melt-quenched amorphous Y2O3–Al2O3–SiO2 (35.5 mol% Y2O3, 25.8 mol% Al2O3, 38.7 mol% SiO2) was studied in ML-r2SCAN+rVV10 (remark: a learned potential made the glass), where its formation energy equals -3.47 eV/atom. The (11-20) surface of Ti3N (P6322) was studied in ML-r2SCAN, where its work function equals 3.42 eV.